Estimates, from a fitted model

# ML-estimated lattice constant a [angstroms]; ML-estimated room-temperature thermal conductivity [W/(m K)]; ML-estimated polycrystalline bulk modulus [GPa]; ML-estimated hardness [gigapascals]; ML-estimated shear modulus [GPa]
P-6c2 CaSi3SnO9 | 7.5, 3.5, 131, 8, 59
tetragonal Li2SiP2 (No. 139) | 5.55, 6.0, 48.1, 5.7, 26.7
tetragonal Tb1.97Ho0.03InNi1.78 (No. 127) | 7.5, 17, 80, 4.2, 37.0
hexagonal Bi2La6Mn (No. 189) | 9.8, 1.1, 43.9, 2.0, 20.6
P-31c LiSrGaF6 | 5.22, 2.6, 56, 2.5, 26.9
tetragonal Sm0.9Tb0.1Ga3Cu (No. 107) | 4.28, 28, 85, 3.8, 48.2
Pm-3m CsPdI3 | 8.0, 0.54, 15.2, 0.77, 6.6
tetragonal BaCo2As0.73Sb1.27 (No. 139) | 4.12, 12, 62, 4.4, 37.4
tetragonal AgSr2GaO4 (No. 121) | 5.36, 2.0, 100, 5.8, 41.7
cubic La12Co6Sn (No. 204) | 10.4, 0.8, 37.7, 2.7, 15.2
rhombohedral YCu6S8 (No. 148) | 8.7, 2.3, 83, 2.5, 27.4
Pm-3m AsPt3 | 4.36, 4.0, 215, 2.9, 48.6
hexagonal La0.6Ce0.4CuSn (No. 194) | 4.59, 2.3, 67, 3.1, 38.6
cubic TiFe1.63Ni0.37Al (No. 225) | 6.20, 13, 172, 8, 116
tetragonal SmFe0.8Ru0.2AsO0.84F0.16 (No. 129) | 3.99, 2.3, 103, 5.4, 51
rhombohedral BaGe7Ir3 (No. 167) | 8.8, 4.3, 127, 7.0, 60